Estimates, from a fitted model

Columns: ML-estimated refractive index n; ML-estimated volume modulus [GPa]; ML-estimated average atomic volume [Å³]; ML-estimated ΔH_f [eV/atom]; ML-estimated energy gap [electronvolts]
Ag5Se4Tb is 3.18 57 22 -0.63 0.85
As2Ca2H4MgS10 is 2.18 30.4 19.5 -0.79 2.81
FeCr2S3.94Cl0.06 is 3.26 84 17.8 -0.73 1.04
CoO8Pb4Sb is 2.42 82 15.0 -1.3 2.19
TlNO4 is 1.81 33.3 13.8 -0.43 3.64
Zn0.986Bi0.0104Sb0.2486Te0.755 is 3.09 51 28 -0.46 1.47
Li2S3Si is 2.06 39.6 19.3 -1.2 4.18
Al3Ge6H3O22Si2 is 1.66 86 11.3 -2.4 5.92
Br2H6N2Pt [P4/mnc] is 1.92 18.3 13.1 -0.43 2.39
Ag2Br2MnO6V2 is 2.34 48.4 16.1 -1.7 1.70
BaO4Rb2Si [P213] is 1.68 52 18.0 -2.8 5.60
Sr0.175Zr0.0331Cd0.273Pb0.5189F2 is 1.68 64 15.5 -2.8 5.59
Cr2EuNa2S10Tm is 2.69 44.8 21 -1.3 1.11
Mo13O34 is 2.06 40.0 14.9 -1.9 1.54
Mg2.8Fe0.2P2O8 is 1.56 97 11.7 -2.9 4.52
Cu2Na2O12W3 is 2.04 84 12.2 -2.0 2.47
PCl5 [P63/mmc] is 1.80 7.4 28 -0.75 3.60